Compound & Symmetry & Functional & Formation energy per atom [eV/atom] \\
\hline
Ni$_{2}$Sr$_{3}$ & R$\bar{3}$, rhombohedral & ML-DFT (r2SCAN) & 0.06 \\
Eu3TiZnCu4Pd2 & Cmmm & ML-DFT (r2SCAN) & -0.32 \\
Be$_{3}$As$_{2}$ & Pn$\bar{3}$m, cubic & ML-r²SCAN+rVV10 & 0.00 \\
Ga$_{4}$AgNi$_{5}$ & P4/mmm, tetragonal & ML-DFT (r2SCAN) & -0.27 \\